Si (110) with a PdPb₂ overlayer, with segregated F by ML-r2SCAN with HSE06 band edges (remark: this method failed a lab check) -> electron barrier 0.62 eV
GaN (0001) with an YPt₂ overlayer by ML-r2SCAN with HSE06 band edges (remark: this method failed a lab check) -> electron barrier 1.45 eV
c-BN (110) with a SrSi overlayer by ML-r2SCAN with HSE06 band edges (remark: this method failed a lab check) -> electron barrier 1.58 eV
Si (100) with an YRh₂ overlayer by ML-r2SCAN with HSE06 band edges (remark: this method failed a lab check) -> electron barrier 0.46 eV
InGaP₂ (001) with a Nb₃Ir overlayer by ML-r2SCAN with HSE06 band edges (remark: this method failed a lab check) -> electron barrier 0.74 eV
diamond (100) with a ScGe overlayer by ML-r2SCAN with HSE06 band edges (remark: this method failed a lab check) -> electron barrier 4.04 eV
InAlP₂ (001) with a La₃In overlayer by ML-r2SCAN with HSE06 band edges (remark: this method failed a lab check) -> electron barrier 0.66 eV
6H-SiC (0001) with a Cr₃Ge overlayer by ML-r2SCAN with HSE06 band edges (remark: this method failed a lab check) -> electron barrier 0.88 eV